| Compound | Theory | Remark | p-type SBH [eV] |
|---|---|---|---|
| monoclinic AlNbO4 (001) covered by tetragonal ZrH2 (112) | ML-r2SCAN+rVV10 with HSE06 band edges | this method failed a lab check | 4.68 |